formula & method & remark & optical constant n at 633 nm \\
\hline
ZnO-Sc$_2$O$_3$-In$_2$O$_3$ glass (molar ratio 89.5:7.2:3.3) & ML-r2SCAN with HSE06's shift & a learned potential made the glass; this method failed a lab check & 2.067 \\
amorphous Hf63Mg24Zr13 oxynitride with 31% N & ML-r2SCAN with HSE06's shift & a learned potential made the glass; this method failed a lab check & 2.263 \\
Zr$_{0.36}$Y$_{0.23}$Al$_{0.21}$Si$_{0.2}$O$_{1.53}$N$_{0.17}$ glass & ML-r2SCAN with HSE06's shift & a learned potential made the glass; this method failed a lab check & 1.977 \\
Ta$_{0.8}$Ge$_{0.2}$O$_{0.96}$N$_{0.96}$ glass & ML-r2SCAN with HSE06's shift & a learned potential made the glass; this method failed a lab check & 2.450 \\
amorphous W53Zn47 oxide & ML-r2SCAN with HSE06's shift & a learned potential made the glass; this method failed a lab check & 1.919 \\
melt-quenched amorphous Zr0.62Hf0.19Y0.19OxNy (N/(N+O) = 0.5) & ML-r2SCAN with HSE06's shift & a learned potential made the glass; this method failed a lab check & 2.525 \\
amorphous Te59Ba33Ti8 oxide & ML-r2SCAN with HSE06's shift & a learned potential made the glass; this method failed a lab check & 1.968 \\
ZrO$_2$-TiO$_2$-HfO$_2$-Al$_2$O$_3$ glass (molar ratio 77.3:11.3:8.2:3.1) & ML-r2SCAN with HSE06's shift & a learned potential made the glass; this method failed a lab check & 2.187 \\